Machine-learning estimates (not simulated directly).

Within ML-r2SCAN meta-GGA, MgSiAsP (#9) (temperature: 300 K) is found to have a wavenumber below which vibrational modes carry 50% of the heat current of 52.6 cm-1.